AlBe3P3 (P21/c) by ML-r2SCAN meta-GGA -> hole eff. mass 0.49 m_0
ZnMn2SnO6 (R3) by ML-r2SCAN+U -> hole eff. mass 1.24 m_0
Cs4HfO4 (P21/c) by ML-HSE06 with spin-orbit coupling where it matters, averaged at 300 K, over all directions -> ⟨mh*⟩ (HSE06) 8.5 m_0
O13S6Zn (R-3) by ML-r2SCAN meta-GGA -> hole eff. mass 10.0 m_0
RbCoCl3 (P63/mmc) by ML-r2SCAN+U+rVV10 -> hole eff. mass 3.6 m_0
AgLaO8Se2 (Aea2) by ML-r2SCAN meta-GGA -> hole eff. mass 7.7 m_0
GeO9PPr3 (P21/c) by ML-r2SCAN meta-GGA -> hole eff. mass 8.5 m_0
Rb6Li2Th4AlRuO15 (P1) by ML-r2SCAN meta-GGA -> hole eff. mass 22.7 m_0
Gd2LiO6Ru (P21/c) by ML-r2SCAN meta-GGA -> hole eff. mass 5.2 m_0
K3Pt2Te3TlZn (C2) by ML-r2SCAN+rVV10 -> hole eff. mass 0.79 m_0
C11H8V2OPbSe (P-1) by ML-r2SCAN+rVV10 -> hole eff. mass 9.8 m_0
Al2In4Na6S3Te9 (P1) by ML-r2SCAN+rVV10 -> hole eff. mass 1.15 m_0